Within ML-DFT (r2SCAN), amorphous Si57Al23Sr16Y4 oxynitride with 15% N (remark: a learned potential made the glass) is found to have a formation energy of -2.8 eV per atom.
Within ML-r2SCAN+D3, amorphous Ge19Si8Se57S16 (remark: a learned potential made the glass) is found to have a formation energy of -0.2 eV per atom.
Within ML-DFT (r2SCAN), melt-quenched amorphous Si26.7Al5.2La2.8O65.3 (remark: a learned potential made the glass) is found to have a formation energy of -3.0 eV per atom.
melt-quenched amorphous Ge3As2 was studied in ML-r2SCAN+D3 (remark: a learned potential made the glass), where its formation energy equals -0.1 eV per atom.
melt-quenched amorphous GeS (atomic ratio Ge:S = 24:76) was studied in ML-r2SCAN+D3 (remark: a learned potential made the glass), where its formation energy equals -0.2 eV per atom.
amorphous Sr48Si35Mg17 oxynitride with 39% N was studied in ML-DFT (r2SCAN) (remark: a learned potential made the glass), where its formation energy equals -2.3 eV per atom.
melt-quenched amorphous AsB9 was studied in ML-r2SCAN+D3 (remark: a learned potential made the glass), where its formation energy equals -1.2 eV per atom.
Within ML-r2SCAN+D3, melt-quenched amorphous AsSeS (atomic ratio As:Se:S = 28:25:47) (remark: a learned potential made the glass) is found to have a formation energy of 0.0 eV per atom.
Within ML-DFT (r2SCAN), amorphous Si56Ta38Y6 oxide (remark: a learned potential made the glass) is found to have a formation energy of -3.0 eV per atom.
Within ML-DFT (r2SCAN), amorphous As74Sr26 oxide (remark: a learned potential made the glass) is found to have a formation energy of -2.2 eV per atom.
amorphous As16Sb10Se59Te15 was studied in ML-r2SCAN+D3 (remark: a learned potential made the glass), where its formation energy equals 0.0 eV per atom.
Within ML-r2SCAN+D3, melt-quenched amorphous SiSeS (atomic ratio Si:Se:S = 23:31:46) (remark: a learned potential made the glass) is found to have a formation energy of -0.4 eV per atom.
melt-quenched amorphous Si–La–O–N (27.5 at.% Si, 11.2 at.% La, 40.5 at.% O and 20.8 at.% N) was studied in ML-DFT (r2SCAN) (remark: a learned potential made the glass), where its formation energy equals -2.5 eV per atom.
melt-quenched amorphous Si–La–O–N (26.5 at.% Si, 10.8 at.% La, 49.5 at.% O and 13.2 at.% N) was studied in ML-DFT (r2SCAN) (remark: a learned potential made the glass), where its formation energy equals -2.7 eV per atom.
Within ML-r2SCAN+D3, melt-quenched amorphous GaGeSbSe (atomic ratio Ga:Ge:Sb:Se = 12:12:17:59) (remark: a learned potential made the glass) is found to have a formation energy of -0.3 eV per atom.
melt-quenched amorphous Ta16.1Al15.1Sc2.3O66.4 was studied in ML-DFT (r2SCAN) (remark: a learned potential made the glass), where its formation energy equals -3.1 eV per atom.
Within ML-r2SCAN+D3, melt-quenched amorphous GeSeS (atomic ratio Ge:Se:S = 20:18:62) (remark: a learned potential made the glass) is found to have a formation energy of -0.1 eV per atom.
Within ML-DFT (r2SCAN), melt-quenched amorphous Si–Ta–Al–O–N (22.3 at.% Si, 10.6 at.% Ta, 2.5 at.% Al, 43.9 at.% O and 20.7 at.% N) (remark: a learned potential made the glass) is found to have a formation energy of -2.2 eV per atom.
Within ML-r2SCAN+D3, melt-quenched amorphous GaSiSeS (atomic ratio Ga:Si:Se:S = 18:5:27:50) (remark: a learned potential made the glass) is found to have a formation energy of -0.3 eV per atom.
amorphous Sb15Ga12Se73 was studied in ML-r2SCAN+D3 (remark: a learned potential made the glass), where its formation energy equals -0.2 eV per atom.
Within ML-DFT (r2SCAN), amorphous Al44Si37Sr19 oxynitride with 37% N (remark: a learned potential made the glass) is found to have a formation energy of -2.4 eV per atom.
melt-quenched amorphous Si–Ta–O–N (30.1 at.% Si, 5.3 at.% Ta, 46.5 at.% O and 18.1 at.% N) was studied in ML-DFT (r2SCAN) (remark: a learned potential made the glass), where its formation energy equals -2.3 eV per atom.
amorphous As29Ge17Si14S40 was studied in ML-r2SCAN+D3 (remark: a learned potential made the glass), where its formation energy equals -0.2 eV per atom.
Within ML-r2SCAN+D3, melt-quenched amorphous GaAsSeS (atomic ratio Ga:As:Se:S = 6:48:7:39) (remark: a learned potential made the glass) is found to have a formation energy of -0.1 eV per atom.
Within ML-DFT (r2SCAN), amorphous Al61Si39 oxynitride with 36% N (remark: a learned potential made the glass) is found to have a formation energy of -2.3 eV per atom.
Within ML-r2SCAN+D3, melt-quenched amorphous SiSbTeSeS (atomic ratio Si:Sb:Te:Se:S = 12:9:26:32:21) (remark: a learned potential made the glass) is found to have a formation energy of -0.2 eV per atom.
melt-quenched amorphous GeTe (atomic ratio Ge:Te = 24:76) was studied in ML-r2SCAN+D3 (remark: a learned potential made the glass), where its formation energy equals 0.1 eV per atom.
Within ML-DFT (r2SCAN), melt-quenched amorphous Si29.6Mg5.6O64.8 (remark: a learned potential made the glass) is found to have a formation energy of -2.9 eV per atom.
Within ML-DFT (r2SCAN), melt-quenched amorphous Ta14.2Si10Al8.1O67.7 (remark: a learned potential made the glass) is found to have a formation energy of -3.0 eV per atom.
Within ML-DFT (r2SCAN), melt-quenched amorphous Sr13.2Si12.8Al10.4Y3.6O59.9 (remark: a learned potential made the glass) is found to have a formation energy of -3.2 eV per atom.
Within ML-DFT (r2SCAN), amorphous Te58Al42 oxynitride with 20% N (remark: a learned potential made the glass) is found to have a formation energy of -1.8 eV per atom.
Within ML-r2SCAN+D3, melt-quenched amorphous AsSe (atomic ratio As:Se = 39:61) (remark: a learned potential made the glass) is found to have a formation energy of 0.0 eV per atom.